SrCN2 (space group R-3m), H in an interstitial position, optimal growth conditions for forming the defect
functional: ML-r²SCAN with HSE06 band edges
remark: further charges may be stable
formation energy with the Fermi level at midgap: 1.81 eV

NbV2Zn2O8F8 (space group Pca21), H in an interstitial position, optimal growth conditions for forming the defect
functional: ML-r²SCAN with HSE06 band edges
remark: further charges may be stable
formation energy with the Fermi level at midgap: -0.02 eV

AgCdGaTe3 (space group C2221), vacancy on the Ga sublattice, optimal growth conditions for forming the defect
functional: ML-r²SCAN+rVV10 with HSE06 band edges
remark: further charges may be stable
formation energy with the Fermi level at midgap: 1.37 eV

Ag2SnSeS2 (space group Cc), vacancy on the S sublattice, optimal growth conditions for forming the defect
functional: ML-r²SCAN with HSE06 band edges
remark: further charges may be stable
formation energy with the Fermi level at midgap: 0.79 eV

AgCuZnSnTe4 (space group I-4), F atom occupying a Te lattice site, optimal growth conditions for forming the defect
functional: ML-r²SCAN+rVV10 with HSE06 band edges
remark: further charges may be stable
formation energy with the Fermi level at midgap: 1.73 eV

Sc2Se3 (space group Fddd), Fe atom occupying a Sc lattice site, optimal growth conditions for forming the defect
functional: ML-r²SCAN with HSE06 band edges
remark: further charges may be stable
formation energy with the Fermi level at midgap: 0.64 eV

Cu2HgSiSe2S2 (space group Fmm2), N atom occupying a Se lattice site, optimal growth conditions for forming the defect
functional: ML-r²SCAN with HSE06 band edges
remark: further charges may be stable
formation energy with the Fermi level at midgap: 2.93 eV

Bi4Cr3O12 (space group I-43d), Bi on Cr's site, in the growth that favours it most
functional: ML-r²SCAN with HSE06 band edges
remark: further charges may be stable
formation energy with the Fermi level at midgap: 1.59 eV

Zn3TeS2 (space group Cc), Cr on Zn's site
functional: an ML model of the study of a defect (r²SCAN, against HSE06's band edges)
remark: further charges may be stable
defect formation energy (DFE) with EF at the center of the band gap, under defect-favoring growth conditions: 0.87 eV

LaMg3Sb3 (space group R-3), Zn atom occupying a La lattice site
functional: an ML model of the study of a defect (r²SCAN+rVV10, against HSE06's band edges)
remark: further charges may be stable
defect formation energy (DFE) with EF at the center of the band gap, under defect-favoring growth conditions: 1.22 eV

SrAgBiSe3 (space group P21/m), Bi vacancy, in the growth that favours it most
functional: ML-r²SCAN with HSE06 band edges
remark: further charges may be stable
formation energy with the Fermi level at midgap: 0.86 eV

BN (space group P63mc), O on N's site
functional: an ML model of the study of a defect (r²SCAN+rVV10, against HSE06's band edges, with one trapped carrier's self-interaction removed)
remark: further charges may be stable
defect formation energy (DFE) with EF at the center of the band gap, under defect-favoring growth conditions: 1.94 eV

KCu4AsS4 (space group P21), O on As's site, in the growth that favours it most
functional: ML-r²SCAN with HSE06 band edges
remark: further charges may be stable
formation energy with the Fermi level at midgap: 2.11 eV

SnIrBr5 (space group P21), C on Sn's site
functional: an ML model of the study of a defect (r²SCAN+rVV10, against HSE06's band edges)
remark: further charges may be stable
defect formation energy (DFE) with EF at the center of the band gap, under defect-favoring growth conditions: 3.06 eV

Cu2MgGeTe4 (space group I-42m), Al atom occupying a Cu lattice site, optimal growth conditions for forming the defect
functional: ML-r²SCAN+rVV10 with HSE06 band edges
remark: further charges may be stable
formation energy with the Fermi level at midgap: 1.31 eV

HoZnAsO (space group P4/nmm), Gd on Zn's site, in the growth that favours it most
functional: ML-r²SCAN with HSE06 band edges
remark: further charges may be stable
formation energy with the Fermi level at midgap: 2.36 eV

Bi28Mo2O47 (space group P1), Te atom occupying a Bi lattice site
functional: an ML model of the study of a defect (r²SCAN, against HSE06's band edges)
remark: further charges may be stable
defect formation energy (DFE) with EF at the center of the band gap, under defect-favoring growth conditions: 0.52 eV

Hf7TiO16 (space group P1), Nb atom occupying a Hf lattice site, optimal growth conditions for forming the defect
functional: ML-r²SCAN with HSE06 band edges
remark: further charges may be stable
formation energy with the Fermi level at midgap: -0.17 eV

yavapaiite-type BaSn(PO4)2, H in an interstitial position, optimal growth conditions for forming the defect
functional: ML-r²SCAN with HSE06 band edges
remark: further charges may be stable
formation energy with the Fermi level at midgap: 0.73 eV

Cu2HgSiTe2S2 (space group C2), H in an interstitial position
functional: an ML model of the study of a defect (r²SCAN, against HSE06's band edges)
remark: further charges may be stable
defect formation energy (DFE) with EF at the center of the band gap, under defect-favoring growth conditions: 1.53 eV

BaSc2Te4 (space group Pnma), Pr atom occupying a Ba lattice site, optimal growth conditions for forming the defect
functional: ML-r²SCAN+rVV10 with HSE06 band edges
remark: further charges may be stable
formation energy with the Fermi level at midgap: -0.21 eV

Zn2SnO4 (space group Cmmm), Co atom occupying a Sn lattice site, optimal growth conditions for forming the defect
functional: ML-r²SCAN with HSE06 band edges
remark: further charges may be stable
formation energy with the Fermi level at midgap: 1.47 eV

Na3NbO4 (space group C2/c), Nb on Na's site, in the growth that favours it most
functional: ML-r²SCAN with HSE06 band edges
remark: further charges may be stable
formation energy with the Fermi level at midgap: -0.72 eV

HgZn3Se4 (space group P-4m2), Zn-on-Hg antisite, optimal growth conditions for forming the defect
functional: ML-r²SCAN+rVV10 with HSE06 band edges
remark: further charges may be stable
formation energy with the Fermi level at midgap: -0.07 eV